Estimated by a model fitted to DFT

According to surrogate HSE06, the Fe_Si-Mg_Si pair in α-quartz SiO2 has a binding energy (positive if they attract) (Fe_Si(-1) + Mg_Si(-2) → Fe_Si–Mg_Si(-3)) of -1.89 eV. At the estimated HSE06 level, the nearest-neighbour pair of Ta substituting for Zr and an interstitial Li atom in HfZrO4 (Pc) (an ordered alloy) shows a complex binding energy for total charge -2 of 1.01 eV.